{"formula": "non-crystalline In2O3-HfO2-Al2O3 (molar ratio 40.5:47.3:12.2)", "xc": "ML-r2SCAN+rVV10", "remark": "a learned potential made the glass", "E_form [eV per atom]": -2.7}
{"formula": "Ca5Al2V5ClO20", "sg": "F-43m", "xc": "ML-r2SCAN", "remark": "without LO-TO splitting", "highest optical phonon frequency at Γ [1/cm]": 973}
{"formula": "CaNiGe2S6", "sg": "I4/mcm", "xc": "ML-HSE06", "predicted bandgap [eV]": 2.5}
{"formula": "trigonal SiO2(10-10) with a monoclinic MgWO4(110) overlayer", "xc": "ML-r2SCAN+rVV10 with HSE06 band edges", "valence band offset of MgWO4 with respect to SiO2 [eV]": 0.1}
{"formula": "BaCaCu4Rh2F16", "sg": "I-4m2", "case": "(103) surface", "xc": "ML-r2SCAN", "work function Φ [eV]": 5.6}
{"formula": "Cs5Dy2Er3Zn5Te15", "sg": "C2/m", "case": "at 300 K", "xc": "ML-r2SCAN+rVV10", "phonon thermal conductivity of the isotopically pure crystal [W/mK]": 0.7}
{"formula": "YFePd4", "sg": "F-43m", "xc": "ML-r2SCAN", "predicted bandgap [eV]": 0.0}
{"formula": "CuInGeSe4", "sg": "I-4", "case": "In vacancy", "xc": "ML-r2SCAN+rVV10 with HSE06 band edges", "remark": "further charges may be stable", "(0/-) charge transition level above the VBM [eV]": 0.4}
{"formula": "Mg5Ga3", "sg": "I4/mcm", "xc": "ML-r2SCAN", "predicted bandgap [eV]": 0.0}
{"formula": "calcium metatantalate(10-11)", "sg": "P-3", "xc": "ML-r2SCAN", "E_vac − E_VBM [eV]": 7.6}
{"formula": "MnAlV8NiRu", "sg": "F-43m", "case": "(110) surface", "xc": "an ML model of the study of adsorption in HSE06+D4 (starting from r2SCAN's structures)", "H* adsorption energy ΔE_ads (hybrid DFT, HSE06+D4) [eV]": -1.2}
{"formula": "Li2SiF6", "sg": "P42/mnm", "xc": "ML-HSE06, on the structure from r2SCAN0", "high-frequency dielectric constant (HSE06)": 1.9}
{"formula": "Tl3PaV2Se6", "sg": "C2/m", "xc": "ML-HSE06 with spin-orbit coupling where it matters, averaged at 300 K, over all directions", "HSE06 mean hole effective mass mh* [m0]": 2.3}
{"formula": "NaBiSiO5", "sg": "P-1", "xc": "ML-r2SCAN", "static dielectric constant": 13}
{"formula": "Y3LiSe2", "sg": "C2/c", "xc": "ML-r2SCAN+rVV10", "G [GPa]": 36}
{"formula": "Nb3Se4/Si(001) Schottky junction, with interfacial Mg", "xc": "ML-r2SCAN", "interfacial energy σ [J/m^2]": 1.0}
{"formula": "KCu3Se2", "sg": "P-3m1", "xc": "ML-r2SCAN+rVV10", "G [GPa]": 11}
{"formula": "NiPt3(101)", "sg": "Pmmn", "xc": "ML-r2SCAN", "surface energy [J/m^2]": 1.8}
{"formula": "Zr6Bi3As", "sg": "R3m", "xc": "ML-HSE06+D3", "predicted bandgap [eV]": 0.0}
{"formula": "MgZnBeO3", "sg": "Pna2_1", "xc": "ML-r2SCAN", "ε∞": 3.3}
{"formula": "CuPd(110)/Re-terminated rhenium diboride-type ReB2(0001) interface", "xc": "ML-r2SCAN+rVV10", "remark": "this method failed a lab check", "work of separation [J/m^2]": 4.4}
{"formula": "InPt2B", "sg": "Cmcm", "xc": "ML-r2SCAN", "compression modulus [GPa]": 175}
{"formula": "antifluorite K2Te(111) with a tetragonal LaCuOS(001) overlayer", "xc": "ML-r2SCAN+rVV10", "remark": "this method failed a lab check", "work of separation [J/m^2]": 0.8}
{"formula": "CdSe0.75Te0.25/Zn0.375Mg0.625Te on GaSb(110)", "xc": "ML-HSE06 + SOC", "remark": "this method failed a lab check", "valence band offset of CdSe0.75Te0.25 with respect to Zn0.375Mg0.625Te [eV]": -0.1}
{"formula": "magnesium selenide", "sg": "Fm-3m", "case": "Ag dopant on a Mg site (Ag_Mg)", "xc": "an ML model of the study of a defect (r2SCAN, against HSE06's band edges, with one trapped carrier's self-interaction removed)", "remark": "further charges may be stable", "defect formation energy for a midgap Fermi level, minimized over the allowed atomic chemical potentials [eV]": 0.3}
{"formula": "β-(InxGa1−x)2O3 (x = 0.125)/β-(AlxIn1−x)2O3 (x = 0.75) heterojunction on β-Ga2O3(001)", "xc": "an ML model of a dielectric-dependent hybrid + SOC", "remark": "this method failed a lab check", "valence band offset of β-In0.25Ga1.75O3 with respect to β-Al1.5In0.5O3 [eV]": 0.3}
{"formula": "CaZnMo4O14", "sg": "C2", "xc": "ML-r2SCAN", "G [GPa]": 17}
{"formula": "non-crystalline ZnO-B2O3 (molar ratio 75:25)", "xc": "ML-r2SCAN+rVV10", "remark": "a learned potential made the glass", "mass density [g/cm3]": 4.2}
{"formula": "MgZn2P2", "sg": "P-3m1", "xc": "ML-r2SCAN", "directionally averaged lattice thermal conductivity κl at 300 K for a monoisotopic composition (Peierls–Boltzmann equation, r2SCAN) [W/mK]": 3}
{"formula": "Ca6MgPd2", "sg": "Immm", "xc": "ML-r2SCAN", "electron-phonon resistivity at 300 K [micro-ohm cm]": 36}
{"formula": "Sr2CaO3", "sg": "P-3m1", "case": "Li dopant on a Ca site (Li_Ca)", "xc": "ML-r2SCAN with HSE06 band edges", "remark": "further charges may be stable", "(0/-) charge transition level above the VBM [eV]": 1.0}
{"formula": "trigonal SrMg2As2(0001) with a tetragonal BAsO4(100) overlayer", "xc": "ML-r2SCAN+rVV10", "remark": "this method failed a lab check", "work of separation [J/m^2]": 0.6}